{"formula": "Al0.8125Ga0.1875As/In0.3125Al0.6875P on GaAs(001)", "xc": "ML-HSE06+SOC", "remark": "this method failed a lab check", "valence band offset (Al0.8125Ga0.1875As relative to In0.3125Al0.6875P) [eV]": 0.4}
{"formula": "interface of InAs0.0625P0.9375 with InP, strained to In0.5Al0.5As (001)", "xc": "ML-HSE06+SOC", "remark": "this method failed a lab check", "valence band offset (InAs0.0625P0.9375 relative to InP) [eV]": 0.0}
{"formula": "interface of GaN with In0.0625Al0.625Ga0.3125N, strained to In0.25Ga0.75N (0001)", "xc": "ML-HSE06+SOC", "remark": "this method failed a lab check", "valence band offset (GaN relative to In0.0625Al0.625Ga0.3125N) [eV]": 0.3}
{"formula": "interface of ZnSe with In0.0625Al0.625Ga0.3125Sb, strained to GaSb (001)", "xc": "ML-HSE06+SOC", "remark": "this method failed a lab check", "valence band offset (ZnSe relative to In0.0625Al0.625Ga0.3125Sb) [eV]": -1.0}
{"formula": "interface of In0.0625Ga0.9375As0.25Sb0.75 with Al0.5625Ga0.4375Sb, strained to GaSb (001)", "xc": "ML-HSE06+SOC", "remark": "this method failed a lab check", "valence band offset (In0.0625Ga0.9375As0.25Sb0.75 relative to Al0.5625Ga0.4375Sb) [eV]": 0.2}
{"formula": "GaP/GaAs on Al0.75Ga0.25P(001)", "xc": "ML-HSE06+SOC", "remark": "this method failed a lab check", "valence band offset (GaP relative to GaAs) [eV]": -0.7}
{"formula": "interface of In0.125Al0.875N with In0.0625Al0.1875Ga0.75N, strained to GaN (0001)", "xc": "ML-HSE06+SOC", "remark": "this method failed a lab check", "valence band offset (In0.125Al0.875N relative to In0.0625Al0.1875Ga0.75N) [eV]": -0.4}
{"formula": "interface of In0.5Al0.125Ga0.375As with Hg0.1875Zn0.0625Cd0.3125Mg0.4375S0.75Se0.25, strained to InP (001)", "xc": "ML-HSE06+SOC", "remark": "this method failed a lab check", "valence band offset (In0.5Al0.125Ga0.375As relative to Hg0.1875Zn0.0625Cd0.3125Mg0.4375S0.75Se0.25) [eV]": 1.3}